Estimates, from a fitted model

# ML-estimated average volume per atom [Å³ per atom]; ML-estimated Debye θ [kelvin]; ML-estimated room-temperature thermal conductivity [W/(m K)]; ML-estimated bulk modulus [GPa]
RbNa2P17 23.6 263 2.07 18.1
PdInC5Cl2O5 19.28 183 2.27 11.1
Li4Hf0.7Zr0.3Si2 16.78 415 2.23 48.8
Gd3IrCl3 25.9 203 1.27 50
RbYb(TeO4)2 14.69 323 3.16 78
C4Cl4O3 18.19 188 2.21 7.1
K2ErLiTiF10 13.98 321 1.60 40.6
MgHIBr4 29.6 133 0.67 11.1
LiBiI2O 26.4 145 0.68 25.6
Ba4BiPS 37.4 167 0.63 31.7
DyCuS2BrO6 15.66 285 1.88 42.4
Fm-3m Ru23Si6 13.33 406 16.6 282
Ba3Li3YCo4O12 12.50 386 2.18 105
CoS1.23Se0.1 14.91 423 5.9 106
CuH8C4SeClO 10.98 260 1.33 14.3
SbPS 24.4 223 2.74 24.1